Estimated by a model fitted to DFT

According to ML-predicted HSE, the tungsten-hafnium pair (W_Y–Hf_Y) in cubic O3Y2 has a binding energy Eb (Hf_Y^{+} + W_Y^{2+} ⇌ (Hf_Y-W_Y)^{3+}, energy released on pairing) of -0.24 eV. According to ML-predicted HSE, Si on Ge's site next to Zn on Ge's site in diamond-cubic Ge in Fd-3m has a binding energy Eb (EF at the CBM, energy released on pairing) of -0.05 eV. At the surrogate HSE level, the tin-germanium pair (Sn_Al–Ge_Al) in wurtzite AlN in P63mc, #186 shows a binding energy Eb (EF at the VBM, energy released on pairing) of -0.55 eV. According to ML-predicted HSE, S on O's site next to Y on Hf's site in HfO2 in Pca21 has a binding energy Eb (S_O^{0} + Y_Hf^{-} ⇌ (S_O-Y_Hf)^{-}, energy released on pairing) of 0.09 eV. According to ML-predicted HSE, the lithium-phosphorus pair (Li_i–P_Ga) in β-Ga2O3 in C2/m, #12 has a binding energy Eb (P_Ga^{2+} + Li_i^{+} ⇌ (P_Ga-Li_i)^{3+}, energy released on pairing) of -0.56 eV. At the estimated HSE level, the nitrogen-beryllium pair (N_i–Be_i) in hexagonal GaN shows a binding energy Eb (Be_i^{2+} + N_i^{+} ⇌ (Be_i-N_i)^{3+}, energy released on pairing) of -0.85 eV. At the ML-estimated HSE level, the carbon-antimony pair (C_i–Sb_C) in 4H-CSi shows a binding energy Eb (neutral pair from neutral constituents, energy released on pairing) of 1.51 eV. At the estimated HSE level, a vacancy of O next to interstitial Li in HfZrO4 in Pc (an ordered alloy) shows a binding energy Eb (V_O^{2+} + Li_i^{+} ⇌ (V_O-Li_i)^{3+}, energy released on pairing) of 0 eV.